Estimates, from a fitted model

ML-estimated band gap energy [eV]
Pb₂TeO₄.₈₅S₀.₁₅: 3.45
Bi₁.₆Sb₀.₄Te₂S: 0.26
SbClF₁₂: 5.97
K₁.₇Li₀.₃NaWF₆: 3.83
Li6Cd3Ge5Pb2S18: 2.52
Na₃MgLa₂.₅Nd₂.₅O₁₀: 4.79
ZrS0.3Se1.7: 1.15
K₁.₉₆Rb₀.₀₄V₃O₈: 0.60
GaTa₀.₈Nb₀.₂O₄: 4.33
Sr5Bi3ClO12: 2.91
Rb3NaSn3Te8: 1.10
Y1.8Yb0.2Hf2O7: 4.48
Li₀.₅Ag₁.₅GeTeO₆: 2.80
Si0.96Ge0.04: 1.07
YZrAgS₄: 1.83
LaTm₃S₆: 2.32
CsSiAsS₅: 2.72
LiCrS₁.₈Se₀.₂: 1.36
La₃ZnYSe₇: 1.96
Li6Zn0.95Cd0.05Se4: 3.42
Sc₂AlFeO₆: 2.54
MgH6WO7: 4.41
Eu₂C₂O₅: 2.47
Mn0.65Sn0.1Ge0.97Bi1.99Te5: 0.26